Formula & Space group & Theory & Pugh ratio (K/G) \\
\hline
Co₇SnPt & R3m, rhombohedral & ML-DFT (r2SCAN) & 2.81 \\
La₂CoGa₄Ge₂ & I4/mmm, tetragonal & ML-DFT (r2SCAN) & 1.61 \\
Ti₃FeB₇ & Cmcm, orthorhombic & ML-DFT (r2SCAN) & 1.129 \\
HfPd₂Sn & Pm3̄m, cubic & ML-DFT (r2SCAN) & 5.38 \\